| Crystal | Space group | Method | Result |
|---|---|---|---|
| monoclinic As2MnFeO6 | P2_1 | ML-r²SCAN+U | single-crystal elastic constant C11 108 GPa |
| monoclinic SiRhTe4 | P2/m | ML-DFT-r2SCAN | DOS at the Fermi level 0.403 per eV per atom |